Estimates only: a machine-learned model predicted what each named method would give, and no value below is a calculation or measurement. Some random noise has been added.

Within estimated hybrid DFT (HSE06), the E_bind for neutral pair from neutral constituents (> 0 is attractive) for a complex of a barium-on-germanium substitution and an antimony-on-germanium substitution in zinc-blende SiGe (F-43m, ordered alloy) comes to about 1.02 eV.
If estimated hybrid DFT (HSE06) is used for interstitial Li next to interstitial Pd in diamond cubic Si (Fd-3m), the resulting binding energy (positive if they attract) (between neutral defects) is 0.8 eV.
The binding energy (positive if they attract) (between neutral defects) for Se on Ge's site next to interstitial Nb in diamond-cubic Ge (Fd-3m), according to estimated hybrid DFT (HSE06), is about 1.5 eV.
Evaluating the interstitial trapping energy for an extra gold atom between lattice sites trapped by a vacancy with two N on neighbouring lattice sites in diamond-cubic Ge (Fd3̄m, no. 227) (remark: all defects neutral) with estimated hybrid DFT (HSE06) gives about 4.1 eV.
Question: For the defect in diamond cubic Si (Fd-3m) made by adding a single cobalt interstitial to a vacancy decorated with one Ga on adjacent substitutional sites, what is the trap binding energy (last interstitial only, all species neutral, positive if trapped) in estimated hybrid DFT (HSE06)? Answer: 3.40 eV.
Note on a single palladium interstitial attached to a vacant site bordered by three C in substitutional positions in Si: incremental binding energy (separate cluster and interstitial minus the combined complex, all neutral) with estimated hybrid DFT (HSE06) is 3.23 eV.
For a C_i-Au_Ge pair in Ge, the estimated hybrid DFT (HSE06) binding energy of the complex for neutral defects (positive means attraction) is 1.3 eV.
We consider the molybdenum-tungsten pair (Mo_Ge–W_i) in Ge, for which the estimated hybrid DFT (HSE06) binding energy (positive if they attract) (between neutral defects) is 2.5 eV.
Density functional theory with estimated hybrid DFT (HSE06) puts the total cluster binding energy for a dopant-vacancy complex of composition S2As2V in diamond cubic Si (Fd-3m) (remark: all defects neutral) at 9.2 eV.
If estimated hybrid DFT (HSE06) is used for a vacant site bordered by two P in substitutional positions in Ge with an interstitial vanadium atom attached, the resulting incremental binding energy (separate cluster and interstitial minus the combined complex, all neutral) is 3.77 eV.
For the trapping energy (energy released when the neutral cluster binds one more neutral interstitial) of a vacancy with three S on neighbouring lattice sites in Ge after capturing an interstitial sulfur atom, estimated hybrid DFT (HSE06) yields 1.8 eV.
The total binding energy (fully separated minus clustered, neutral charge states throughout) for the vacancy-dopant cluster GaNV in elemental silicon-I, according to estimated hybrid DFT (HSE06), is 3.6 eV.
In the estimated hybrid DFT (HSE06) description of a vacant site bordered by one S and two Bi in substitutional positions in diamond cubic Si (Fd-3m), the full dissociation energy (cost of separating the cluster into a vacancy and individual dopants, all neutral) is 6.4 eV.
The estimated hybrid DFT (HSE06) value of the binding energy (isolated defects minus complex) for neutral defects for interstitial titanium complexed with an antimony substitutional in diamond cubic silicon (Fd$\bar{3}$m, No. 227) is 0.69 eV.
This section concerns the As_Ge-Ca_Ge complex in zinc-blende SiGe (modeled as an ordered alloy), whose pairing energy for neutral pair from neutral constituents (isolated defects minus complex) in estimated hybrid DFT (HSE06) is about 1.1 eV.
With estimated hybrid DFT (HSE06), the pair binding energy for neutral pair from neutral constituents (energy released on pairing) for the (Ru_{Si}–B_{Si}) defect complex in Si-I is 0.18 eV.
Within the estimated hybrid DFT (HSE06) approximation, the complex binding energy (neutral pair from neutral constituents, energy cost of separating the pair) for the Cu_i-Re_Si associate in silicon takes the value 1.8 eV.
We consider substitutional As neighboring interstitial Ag in Si, for which the estimated hybrid DFT (HSE06) pair binding energy (energy cost of separating the pair) for neutral defects is 0.5 eV.
